# Output of a DFT surrogate for materials that may not exist (not simulated directly)

With ML-HSE06 + SOC, we obtain for In0.5625Al0.3125Ga0.125As/InP on GaSb(001) (remark: this method failed a lab check) a hole barrier from the first layer into the second of 0.22 eV.

Calculations on the InGaP (In fraction 0.1875)–AlP heterointerface (substrate: GaAs(001)) with ML-HSE06 + SOC (remark: this method failed a lab check) yield a hole barrier from the first layer into the second of 0.54 eV.

Calculations on Al0.5625Ga0.4375As/Zn0.8125Mg0.1875S0.4375Se0.5625 on GaAs(110) with ML-HSE06 + SOC (remark: this method failed a lab check) yield a hole barrier from the first layer into the second of 1.12 eV.

With ML-HSE06 + SOC, we obtain for the Al0.125Ga0.875P0.625Sb0.375–AlGaAs (Al fraction 0.6875) heterointerface (substrate: GaAs(110)) (remark: this method failed a lab check) a hole barrier from the first layer into the second of 0.61 eV.

With ML-HSE06 + SOC, we obtain for the InGaP (In fraction 0.5)–InGaAs (In fraction 0.0625) heterointerface (substrate: Al0.4375Ga0.5625As0.5625Sb0.4375(110)) (remark: this method failed a lab check) a hole barrier from the first layer into the second of -0.41 eV.

Calculations on the AlAsSb (Sb fraction 0.6875)–AlAsP (P fraction 0.5) heterointerface (substrate: In0.375Al0.625As0.375P0.625(110)) with ML-HSE06 + SOC (remark: this method failed a lab check) yield a hole barrier from the first layer into the second of 1.14 eV.

Calculations on the SiGe (Ge fraction 0.875)–AlAs heterointerface (substrate: Si0.5Ge0.5(110)) with ML-HSE06 + SOC (remark: this method failed a lab check) yield a hole barrier from the first layer into the second of 1.15 eV.

With ML-HSE06 + SOC, we obtain for the ZnCdSe (Zn fraction 0.875)–In0.4375Al0.375Ga0.1875As heterointerface (substrate: InP(001)) (remark: this method failed a lab check) a hole barrier from the first layer into the second of -0.58 eV.

With ML-HSE06 + SOC, we obtain for the InAs–In0.1875Al0.8125As0.125Sb0.875 heterointerface (substrate: InAs(001)) (remark: this method failed a lab check) a hole barrier from the first layer into the second of -0.28 eV.

Calculations on the SiGe (Ge fraction 0.6875)–ZnSSe (Se fraction 0.9375) heterointerface (substrate: Si(001)) with ML-HSE06 + SOC (remark: this method failed a lab check) yield a hole barrier from the first layer into the second of 1.25 eV.

With ML-HSE06 + SOC, we obtain for the HgCdSe (Hg fraction 0.375)–Cd0.375Mg0.625S0.125Se0.875 heterointerface (substrate: Hg0.4375Mg0.5625Se(110)) (remark: this method failed a lab check) a hole barrier from the first layer into the second of 0.77 eV.

With ML-HSE06 + SOC, we obtain for the InP–AlAs heterointerface (substrate: Al0.875Ga0.125As(001)) (remark: this method failed a lab check) a hole barrier from the first layer into the second of 0.25 eV.

Calculations on ZnS0.625Te0.375/In0.375Ga0.625P on InP(001) with ML-HSE06 + SOC (remark: this method failed a lab check) yield a hole barrier from the first layer into the second of -0.11 eV.

With ML-HSE06 + SOC, we obtain for the CdTe–Cd0.25Mg0.75Se0.25Te0.75 heterointerface (substrate: CdTe(001)) (remark: this method failed a lab check) a hole barrier from the first layer into the second of 0.49 eV.

With ML-HSE06 + SOC, we obtain for GaAs0.625P0.375/Al0.75Ga0.25As0.25Sb0.75 on In0.75Ga0.25P(001) (remark: this method failed a lab check) a hole barrier from the first layer into the second of -0.45 eV.

With ML-HSE06 + SOC, we obtain for the In0.1875Al0.8125As0.375Sb0.625–AlGaSb (Al fraction 0.4375) heterointerface (substrate: InP(001)) (remark: this method failed a lab check) a hole barrier from the first layer into the second of -0.44 eV.

Calculations on the In0.0625Ga0.9375As0.1875P0.8125–AlGaP (Al fraction 0.1875) heterointerface (substrate: In0.0625Al0.9375P(001)) with ML-HSE06 + SOC (remark: this method failed a lab check) yield a hole barrier from the first layer into the second of 0.22 eV.

Calculations on the Si–SiGe (Ge fraction 0.21875) heterointerface (substrate: GaAs(001)) with ML-HSE06 + SOC (remark: this method failed a lab check) yield a hole barrier from the first layer into the second of -0.10 eV.

With ML-HSE06 + SOC, we obtain for In0.125Al0.875As0.25P0.75/In0.875Al0.125P on GaSb(001) (remark: this method failed a lab check) a hole barrier from the first layer into the second of 0.02 eV.

Calculations on Zn0.6875Cd0.3125Se/Zn0.3125Cd0.6875S on Zn0.8125Cd0.1875Se0.5625Te0.4375(001) with ML-HSE06 + SOC (remark: this method failed a lab check) yield a hole barrier from the first layer into the second of 0.49 eV.

Calculations on the In0.4375Ga0.5625As0.5625P0.4375–AlAs heterointerface (substrate: AlAs(001)) with ML-HSE06 + SOC (remark: this method failed a lab check) yield a hole barrier from the first layer into the second of 0.47 eV.

With ML-HSE06 + SOC, we obtain for the InAsP (P fraction 0.0625)–InAlP (In fraction 0.75) heterointerface (substrate: In0.625Al0.375As(001)) (remark: this method failed a lab check) a hole barrier from the first layer into the second of 0.53 eV.

With ML-HSE06 + SOC, we obtain for the Ge–Hg0.5Zn0.5S0.9375Se0.0625 heterointerface (substrate: Si0.25Ge0.75(001)) (remark: this method failed a lab check) a hole barrier from the first layer into the second of 1.38 eV.

With ML-HSE06 + SOC, we obtain for Al0.625Ga0.375As0.6875P0.3125/In0.25Al0.25Ga0.5P on GaAs(001) (remark: this method failed a lab check) a hole barrier from the first layer into the second of 0.09 eV.